A fitted model's guesses for known or invented materials:

[ML-r²SCAN with HSE06 band edges] Nb₄N₅ on gallium arsenide (001) (remark: this method failed a lab check): n-type Schottky barrier height = 0.8 eV
[ML-r2SCAN meta-GGA] Zr (space group P6₃/mmc), isolated Al impurity: heat of solution with respect to the pure elemental solute = -0.8 eV